Compound, Method, Remark, Mass density [g/cm^3]
"glassy hafnium aluminum tellurium oxide (Al/(Hf+Al+Te) = 0.07, Te/(Hf+Al+Te) = 0.06)", ML-r²SCAN+rVV10, a learned potential made the glass, 8.90
"glassy TiAlLaZrON (21.7 at.% Ti, 5.3 at.% Al, 4.6 at.% La, 3.9 at.% Zr, 60.5 at.% O and 3.9 at.% N)", ML-r²SCAN+rVV10, a learned potential made the glass, 4.48
amorphous Al15S47Ti38, ML-r²SCAN+rVV10, a learned potential made the glass, 3.44
glassy hafnium boron oxide (B/(Hf+B) = 0.37), ML-r²SCAN+rVV10, a learned potential made the glass, 7.21